Estimated by a model fitted to DFT

estimated HSE06 run on bulk 2H-WS2, K at a site normally held by W as a nearest neighbour of the S monovacancy (remark: shallow levels aren't counted) finished: (-1/-2) level measured from the valence band maximum = 1.04 eV
ML-estimated HSE06 run on ferroelectric orthorhombic HfO2, substitutional Ti on the Hf site paired with Li on the Hf sublattice at nearest-neighbour distance (remark: shallow levels aren't counted) finished: ε(0/-1) above the valence band maximum = 1.12 eV
ML-predicted HSE06 run on wurtzite AlN (space group P63mc), zinc on the aluminum site next to a zinc atom occupying an aluminum site (remark: shallow levels aren't counted) finished: transition level above valence band (-1/-2) = 1.76 eV
surrogate HSE06 run on α-quartz SiO2, single Fe atom replacing Si and the K interstitial side by side (remark: shallow levels aren't counted) finished: 0/-2 thermodynamic level (from VBM) = 7.2 eV
estimated HSE06 run on β-Ga2O3, one Mo atom in place of a host Ga atom next to the S_O substitutional defect (remark: shallow levels aren't counted) finished: location of ε(+1/0) above the valence band edge = 3.06 eV
ML-estimated HSE06 run on bulk 2H-MoS2, complex of an extra C atom between lattice sites and Zn on the Mo sublattice at nearest-neighbour separation (remark: shallow levels aren't counted) finished: transition level above valence band (+1/0) = 0.14 eV
estimated HSE06 run on wurtzite BeO, C on O's site next to W on Be's site (remark: shallow levels aren't counted) finished: transition level above valence band (0/-1) = 6.42 eV
ML-HSE06 run on diamond cubic Si (space group Fd-3m), complex of Te replacing a Si atom and a K interstitial (remark: shallow levels aren't counted) finished: ε(+2/+1) above the valence band maximum = 0.39 eV
estimated HSE06 run on α-Al2O3, complex of Ti on the Al site and a Cr interstitial (remark: shallow levels aren't counted) finished: +3/+2 charge-state transition energy above the VBM = 2.75 eV
estimated HSE06 run on C (space group Fd-3m), extra Cu atom between lattice sites and a single C vacancy side by side (remark: shallow levels aren't counted) finished: +1/0 ionization level above the VBM = 0.71 eV
ML-HSE06 run on bixbyite In2O3 (space group Ia-3), B occupying one In site in the first coordination shell of Zr at a site normally held by In (remark: shallow levels aren't counted) finished: +2/+1 level, VBM-referenced = 0.42 eV
ML-predicted HSE06 run on rutile SnO2, V_Sn-Cl_i pair (remark: shallow levels aren't counted) finished: location of ε(-1/-2) above the valence band edge = 2.04 eV
surrogate HSE06 run on wurtzite GaN, vacant nitrogen site beside magnesium at a gallium site (remark: shallow levels aren't counted) finished: position of the +2/0 level above the VBM = 0.77 eV
ML-HSE06 run on 4H-SiC, Co interstitial directly beside Li at an interstitial site (remark: shallow levels aren't counted) finished: energy of the +2/+1 transition above the valence band top = 1.91 eV
surrogate HSE06 run on cubic BN, As on B's site next to Zr on B's site (remark: shallow levels aren't counted) finished: transition level above valence band (0/-1) = 4.75 eV
ML-HSE06 run on crystalline InGaZnO4, with Ga and Zn ordered in rows, Ba_In-Ge_Zn pair (remark: shallow levels aren't counted) finished: ε(+2/+1) above the valence band maximum = 0.24 eV
surrogate HSE06 run on bixbyite Sc2O3, Si on Sc's site next to interstitial Mn (remark: shallow levels aren't counted) finished: transition level for +5/+4 relative to the VBM = 0.74 eV
estimated HSE06 run on monoclinic ZrO2, C on Zr's site next to Sn on Zr's site (remark: shallow levels aren't counted) finished: position of the +3/+2 level above the VBM = 0.38 eV
ML-estimated HSE06 run on zinc-blende GaSb, Ti substituting for Ga next to a H atom at an interstitial site (remark: shallow levels aren't counted) finished: +2/0 charge-state transition energy above the VBM = 0.05 eV
ML-predicted HSE06 run on ZrSiO4 (space group I41/amd), Na substituting for Si next to interstitial C (remark: shallow levels aren't counted) finished: E(+3/+2) − E_VBM = 1.61 eV
ML-predicted HSE06 run on HfZrO4 (space group Pc), Ta_Zr substitution beside N replacing an O atom, an ordered alloy (remark: shallow levels aren't counted) finished: +6/+4 level, VBM-referenced = 1.04 eV
ML-predicted HSE06 run on zinc-blende ZnS, Ge on Zn's site next to a vacancy of Zn (remark: shallow levels aren't counted) finished: ε(0/-2) above the valence band maximum = 2.59 eV
ML-HSE06 run on zinc-blende GaAs (space group F-43m), Zn on the Ga sublattice as a nearest neighbour of one Ta atom in place of a host Ga atom (remark: shallow levels aren't counted) finished: thermodynamic charge transition level (+1/0) from the valence band = 0.88 eV
surrogate HSE06 run on rhombohedral LaAlO3, Li substituting for Al immediately neighbouring N at a site normally held by O (remark: shallow levels aren't counted) finished: thermodynamic charge transition level (+3/+2) from the valence band = 1.08 eV